Machine-learning estimates for possibly hypothetical materials:

formula	symmetry	system	theory	HSE06 adsorption energy of H [eV]
molybdenum manganese tin nitride Mo2MnSnN	P4/mmm, No. 123	(104) surface	an ML model of the study of adsorption in HSE06 (starting from r²SCAN's structures)	-0.7